Estimates, from a fitted model

Columns: ML-estimated bandgap [eV]; ML-estimated bulk modulus [GPa]; ML-estimated room-temperature thermal conductivity [W/(m K)]
K0.01Rb0.99Zn4P3: 1.37 44.5 2.05
GePdTe (P213, No. 198): 0.41 101 3.05
K14As2S3N6: 1.62 24.3 1.34
Mn12Ge17B8O58: 3.86 128 3.01
K0.25Na0.75S16V10: 0.22 80 2.45
CaFI: 6.21 24.4 2.33
Ge0.9O0.1: 0.79 62 5.1
Ba0.08Pb0.92O: 2.35 28.0 1.48